Estimates for ideal, clean interfaces

Compound & Functional & Remark & Work of separation [J/m²] \\
\hline
Fm-3m RbI(100)/I4_1/a CaZnF4(001) interface & ML-r²SCAN+rVV10 & - & 0.41 \\
P63/mmc Hf2S(10-12) on I4/m Ti4O5(001) & ML-r²SCAN+rVV10 & - & 2.6 \\
P4/mmm Ba2Nb5O9(001)/P-4m2 AlGaAs2(001) [zincblende (100)] interface & ML-r²SCAN+rVV10 & this method failed a lab check: work of separation & 1.28 \\
P63/mmc Ti2AlN(10-10) on I41/amd TbPO4(100) & ML-r²SCAN+rVV10 & this method failed a lab check: work of separation & 0.79 \\
Fm-3m Pb(100)/Fm-3m Au(100) interface & ML-r²SCAN+rVV10 & - & 1.81 \\
Fd-3m LiGa(111)/Pm-3m TbMg(100) interface & ML-r²SCAN+rVV10 & - & 1.77 \\
Al(111)–ReB2(10−10) interface & ML-r²SCAN+rVV10 & this method has passed no lab check, and failed one on pairs that react & 3.5 \\
I4/mcm Mo5Ge3(100)/R-3c AlF3(01-12) interface & ML-r²SCAN+rVV10 & this method failed a lab check: work of separation & 0.67 \\
I4_1/amd Sn(101)/I4_1/a BaMoO4(101) interface & ML-r²SCAN+rVV10 & this method failed a lab check: work of separation & 0.35 \\
P6_3/mmc Ti2InN(10-10)/Im-3m Na(110) interface & ML-r²SCAN+rVV10 & - & 0.8 \\
W(110) on TiSi2(111) (C49 structure) & ML-r²SCAN+rVV10 & this method has passed no lab check, and failed one on pairs that react & 4.28 \\
P4/mmm Ba2Nb5O9(001)/P6_3/mmc MoTe2(0001) interface & ML-r²SCAN+rVV10 & this method failed a lab check: work of separation & 0.79 \\
Li(110)–VN(110) interface & ML-r²SCAN+rVV10 & this method has passed no lab check, and failed one on pairs that react & 2.48 \\
Ir(111) on N-ended Ti3AlN(111) (antiperovskite structure) & ML-r²SCAN+rVV10 & this method has passed no lab check, and failed one on pairs that react & 4.33 \\
Fm-3m VN(100)/P-3m1 ZrSe2(0001) interface & ML-r²SCAN+rVV10 & this method failed a lab check: work of separation & 0.7 \\
Pm-3m HfIr3(100) on P-1 CaGe2O5(010) & ML-r²SCAN+rVV10 & this method failed a lab check: work of separation & 1.83 \\